Estimated by a model fitted to DFT

surrogate hybrid DFT (HSE06) run on monoclinic ZrO2 (P21/c), Sn on Zr's site next to interstitial O (remark: shallow levels aren't counted) finished: (2-/4-) thermodynamic transition level above the valence band edge = 4.33 eV
ML-hybrid DFT (HSE06) run on 4H-SiC, aluminum–calcium complex (Al_C–Ca_Si) finished: binding energy of the complex for neutral pair from neutral constituents (positive = bound) = 2.14 eV
ML-hybrid DFT (HSE06) run on cubic Sc2O3, fluorine–tin complex (F_O–Sn_Sc) finished: binding energy of the complex for neutral pair from neutral constituents (positive = bound) = 2.21 eV
surrogate DFT (r2SCAN) run on SiO2 (P3221), N migration by the interstitial mechanism, α-quartz, charge +1 finished: migration barrier = 1.48 eV
ML-predicted hybrid DFT (HSE06) run on θ-Al2O3 (C2/m), Cu on Al's site next to Si on Al's site finished: binding energy of the complex for (Cu_Al–Si_Al)[0] from Cu_Al[1-] + Si_Al[1+] (positive = bound) = 0.68 eV
ML-estimated hybrid DFT (HSE06) run on diamond cubic Si (Fd-3m), Se on Si's site next to interstitial Co (remark: shallow levels aren't counted) finished: (1+/0) thermodynamic transition level below the conduction band edge = 0.12 eV
ML-hybrid DFT (HSE06) run on AlN, arsenic–iron complex (As_N–Fe_Al) (remark: shallow levels aren't counted) finished: (3+/2+) thermodynamic transition level above the valence band edge = 0.41 eV
ML-predicted hybrid DFT (HSE06) run on Ge, fluorine–phosphorus complex (F_Ge–P_Ge) (remark: shallow levels aren't counted) finished: (0/1-) thermodynamic transition level above the valence band edge = 0.68 eV
ML-predicted hybrid DFT (HSE06) run on monoclinic HfO2 (P21/c), Al on Hf's site next to interstitial Hf (remark: shallow levels aren't counted) finished: (3+/2+) thermodynamic transition level above the valence band edge = 3.8 eV
ML-predicted hybrid DFT (HSE06) run on rhombohedral LaAlO3 (R-3c), copper–fluorine complex (Cu_Al–F_i) (remark: shallow levels aren't counted) finished: (0/1-) thermodynamic transition level above the valence band edge = 1 eV
ML-DFT (r2SCAN) run on orthorhombic YF3, arsenic hopping between interstitial positions, +5 charge state finished: migration barrier = 2.22 eV
ML-hybrid DFT (HSE06) run on 2H-WSe2 (P63/mmc), magnesium–strontium complex (Mg_W–Sr_W) finished: binding energy of the complex for (Mg_W–Sr_W)[0] from Mg_W[0] + Sr_W[0] (positive = bound) = 1.98 eV
surrogate hybrid DFT (HSE06) run on Cu2O (Pn-3m), Cl on O's site next to Zr on Cu's site finished: binding energy of the complex for neutral pair from neutral constituents (positive = bound) = 1.41 eV
ML-predicted hybrid DFT (HSE06) run on 2H-WS2 (P63/mmc), iodine–oxygen complex (I_S–O_S) finished: binding energy of the complex for (I_S–O_S)[1+] from I_S[1+] + O_S[0] (positive = bound) = 0.15 eV
ML-estimated hybrid DFT (HSE06) run on cubic BAs (F-43m), O on As's site next to Sr on B's site finished: binding energy of the complex for (O_As–Sr_B)[2-] from O_As[1-] + Sr_B[1-] (positive = bound) = 1.92 eV
ML-estimated hybrid DFT (HSE06) run on InGaZnO4 (P2/m), Na on Zn's site next to interstitial H, an ordered alloy finished: binding energy of the complex for (Na_Zn–H_i)[0] from Na_Zn[1-] + H_i[1+] (positive = bound) = 0.77 eV
estimated hybrid DFT (HSE06) run on diamond (C), antimony–vacancy complex (Sb_C–V_C) finished: binding energy of the complex for (Sb_C–V_C)[1-] from Sb_C[1+] + V_C[2-] (positive = bound) = 11.6 eV
ML-estimated DFT (r2SCAN) run on rutile GeO2, bromine hopping between interstitial positions, +3 charge state finished: migration barrier = 1.36 eV
surrogate hybrid DFT (HSE06) run on zincblende ZnS, arsenic–oxygen complex (As_S–O_S) finished: binding energy of the complex for Fermi energy at the valence band edge (positive = bound) = 0.24 eV
surrogate hybrid DFT (HSE06) run on zincblende BN, lithium–silicon complex (Li_B–Si_N) finished: binding energy of the complex for (Li_B–Si_N)[3-] from Li_B[2-] + Si_N[1-] (positive = bound) = -1.76 eV
surrogate hybrid DFT (HSE06) run on cubic Y2O3, lutetium–iron complex (Lu_Y–Fe_i) finished: binding energy of the complex for (Lu_Y–Fe_i)[3+] from Lu_Y[0] + Fe_i[3+] (positive = bound) = 0.13 eV
surrogate hybrid DFT (HSE06) run on GaN, calcium–copper complex (Ca_Ga–Cu_Ga) finished: binding energy of the complex for (Ca_Ga–Cu_Ga)[1-] from Ca_Ga[1-] + Cu_Ga[0] (positive = bound) = 0.37 eV
surrogate DFT (r2SCAN) run on ZnSe, V_Se-mediated Te_Se diffusion, neutral finished: migration barrier = 2.44 eV
ML-estimated hybrid DFT (HSE06) run on 2H-MoS2 (P63/mmc), As on S's site next to interstitial K finished: binding energy of the complex for (As_S–K_i)[0] from As_S[1-] + K_i[1+] (positive = bound) = 0.51 eV